Estimated by a model fitted to DFT

Calculations on Na migration by the vacancy mechanism in MgO (Fm-3m) (rock-salt, on Mg's site, paired with a vacancy of Mg, charge -3) with surrogate r2SCAN yield a migration barrier of 2.02 eV.
With ML-predicted r2SCAN, we obtain for Ag_i with charge +1 in GaN (P63mc) (wurtzite) a migration barrier of 0.65 eV.